Output of a DFT surrogate for real and hypothetical materials:

ML-r2SCAN+U predicts that the V_O^{0} defect in Fe3Sb4O6F6 (space group No. 217) (O-rich) has a formation enthalpy of 3.94 eV.
ML-r2SCAN+rVV10 gives the V_S^{0} defect in CsScHfCeS6 (space group No. 5) (S-rich) a formation enthalpy of 2.60 eV.
ML-r2SCAN predicts that the V_La^{0} defect in Ca4SLa3 (space group No. 123) (La-rich) has a formation enthalpy of 1.17 eV.
ML-r2SCAN+rVV10 gives the V_Ag^{0} defect in SrAg2Te2 (space group No. 62) (Ag-rich) a formation enthalpy of 0.22 eV.
ML-r2SCAN gives the V_Be^{0} defect in Sc2Be3C3 (space group No. 194) (Be-rich) a formation enthalpy of 2.34 eV.
ML-r2SCAN gives the V_Te^{0} defect in La4NiTe4 (space group No. 215) (Te-rich) a formation enthalpy of 4.22 eV.
ML-r2SCAN+U gives a neutral O vacancy in K10Mg6Co9O30 (space group P1) (O-rich) a formation enthalpy of 0.24 eV.
ML-r2SCAN+rVV10 gives a neutral Ir vacancy in La4IrSe2S (space group P2/m) (Ir-rich) a formation enthalpy of 1.83 eV.
ML-r2SCAN predicts that the V_Te^{0} defect in Te3S (space group No. 121) (Te-rich) has a formation enthalpy of 0.21 eV.
ML-r2SCAN predicts that the V_Y^{0} defect in In3Y5O12 (space group No. 230) (Y-rich) has a formation enthalpy of 13.34 eV.
ML-r2SCAN gives the Vac_Ir^{0} defect in VIr (space group No. 63) (Ir-rich) a formation enthalpy of 3.43 eV.
ML-r2SCAN predicts that the Vac_V^{0} defect in VRu2 (space group No. 71) (V-rich) has a formation enthalpy of 2.99 eV.
ML-PBEsol gives a neutral Cr vacancy in WMoCr2C4 (space group R-3m) (Cr-rich) a formation enthalpy of 2.70 eV.
ML-r2SCAN gives the V_O^{0} defect in Zr28Pt2N27O10 (space group No. 123) (O-rich) a formation enthalpy of 4.71 eV.
ML-r2SCAN predicts that the V_O^{0} defect in Sn(OH)Br (space group No. 62) (O-rich) has a formation enthalpy of 3.62 eV.
ML-r2SCAN gives the V_O^{0} defect in KGaH3BP2O10 (space group No. 15) (O-rich) a formation enthalpy of 4.14 eV.